ML estimates (not calculations):

[ML-r²SCAN] spinel In2CdS4: effective mass of the electron polaron = 0.18 m_e
[ML-r²SCAN] CuIrTi6 [No. 210]: Poisson coefficient = 0.35